ML-r2SCAN+rVV10 predicts that Cs2Rb4As2Se6S (Pnma) has a G of 7.1 GPa.
ML-r2SCAN meta-GGA predicts that LaYCo2C2 (Cm, #8) has a G of 41.1 GPa.
ML-r2SCAN meta-GGA predicts that LaSrPd2 (Pmmn) has a G of 18.5 GPa.
ML-r2SCAN meta-GGA predicts that SnCuGa5 (P-4, #81) has a G of 24.4 GPa.
ML-r2SCAN meta-GGA gives Mn5Co5S6 (Amm2, #38) a G of 35.9 GPa.
ML-r2SCAN meta-GGA gives Mg8Pt2Ag (Pmmm, #47) a G of 27.5 GPa.
ML-r2SCAN meta-GGA predicts that Rb2Np2O7 (Imma, #74) has a G of 38.2 GPa.
ML-r2SCAN+rVV10 predicts that Hg2MgSe3 (C2/c) has a G of 17.7 GPa.